{"compound": "NbO4Sb", "space_group": "#2", "method": "ML-r2SCAN+rVV10 shifted to the HSE06 gap", "E_onset (direct absorption, α = 10/μm) [eV]": 4.01}
{"compound": "O6SSc2", "space_group": "#44", "method": "ML-r2SCAN shifted to the HSE06 gap", "E_onset (direct absorption, α = 10/μm) [eV]": 6.39}
{"compound": "CuGa2NaTe4", "space_group": "#155", "method": "ML-r2SCAN+rVV10 shifted to the HSE06 gap", "E_onset (direct absorption, α = 10/μm) [eV]": 2.21}
{"compound": "CaCuP3O4F7", "space_group": "Cc", "method": "ML-r2SCAN shifted to the HSE06 gap", "E_onset (direct absorption, α = 10/μm) [eV]": 5.60}
{"compound": "C7H8BrSr3O4", "space_group": "#9", "method": "ML-r2SCAN+rVV10 shifted to the HSE06 gap", "E_onset (direct absorption, α = 10/μm) [eV]": 5.05}
{"compound": "K3SbSc2Se6", "space_group": "#2", "method": "ML-r2SCAN+rVV10 shifted to the HSE06 gap", "E_onset (direct absorption, α = 10/μm) [eV]": 2.86}
{"compound": "Mg4Bi6O13", "space_group": "Amm2", "method": "ML-r2SCAN shifted to the HSE06 gap", "E_onset (direct absorption, α = 10/μm) [eV]": 4.05}
{"compound": "CoCu4Ge2S7", "space_group": "#146", "method": "ML-r2SCAN shifted to the HSE06 gap", "E_onset (direct absorption, α = 10/μm) [eV]": 1.89}
{"compound": "Br14CoRb3Y3", "space_group": "#4", "method": "ML-r2SCAN+rVV10 shifted to the HSE06 gap", "E_onset (direct absorption, α = 10/μm) [eV]": 5.07}
{"compound": "HgPSSe2", "space_group": "#2", "method": "ML-r2SCAN+rVV10 shifted to the HSE06 gap", "E_onset (direct absorption, α = 10/μm) [eV]": 3.03}
{"compound": "AgH3KNa", "space_group": "#203", "method": "ML-r2SCAN shifted to the HSE06 gap", "E_onset (direct absorption, α = 10/μm) [eV]": 3.84}
{"compound": "C5H7NO5S", "space_group": "#14", "method": "ML-r2SCAN+rVV10 shifted to the HSE06 gap", "E_onset (direct absorption, α = 10/μm) [eV]": 4.34}
{"compound": "O4RbScSi", "space_group": "#11", "method": "ML-r2SCAN shifted to the HSE06 gap", "E_onset (direct absorption, α = 10/μm) [eV]": 6.93}
{"compound": "C26H20Ba2F8N8Pd", "space_group": "#2", "method": "ML-r2SCAN+rVV10 shifted to the HSE06 gap", "E_onset (direct absorption, α = 10/μm) [eV]": 4.60}
{"compound": "Cl2CuH26N6O8Ti10", "space_group": "#2", "method": "ML-r2SCAN+rVV10 shifted to the HSE06 gap", "E_onset (direct absorption, α = 10/μm) [eV]": 2.74}
{"compound": "Rb3Dy2TlSbCl13", "space_group": "R-3", "method": "ML-r2SCAN shifted to the HSE06 gap + SOC", "E_onset (direct absorption, α = 10/μm) [eV]": 3.99}
{"compound": "K2MgO2", "space_group": "P21/c", "method": "ML-r2SCAN shifted to the HSE06 gap", "E_onset (direct absorption, α = 10/μm) [eV]": 5.12}
{"compound": "LiYb(SiN2)2", "space_group": "Pbcn", "method": "ML-r2SCAN shifted to the HSE06 gap", "E_onset (direct absorption, α = 10/μm) [eV]": 3.56}
{"compound": "Ca7Ge2O48Zr22", "space_group": "#65", "method": "ML-r2SCAN shifted to the HSE06 gap", "E_onset (direct absorption, α = 10/μm) [eV]": 2.84}
{"compound": "Cs2KS4Sb", "space_group": "#121", "method": "ML-r2SCAN+rVV10 shifted to the HSE06 gap", "E_onset (direct absorption, α = 10/μm) [eV]": 4.01}
{"compound": "Mg2Sb4Sr2Th", "space_group": "#12", "method": "ML-r2SCAN+rVV10 shifted to the HSE06 gap", "E_onset (direct absorption, α = 10/μm) [eV]": 1.70}
{"compound": "Fe2O7Zn4", "space_group": "#11", "method": "ML-r2SCAN+U shifted to the HSE06 gap", "E_onset (direct absorption, α = 10/μm) [eV]": 3.84}
{"compound": "H4I3LiO3P4", "space_group": "#62", "method": "ML-r2SCAN+rVV10 shifted to the HSE06 gap", "E_onset (direct absorption, α = 10/μm) [eV]": 3.47}
{"compound": "InTiO3", "space_group": "R32", "method": "ML-r2SCAN+U shifted to the HSE06 gap", "E_onset (direct absorption, α = 10/μm) [eV]": 2.54}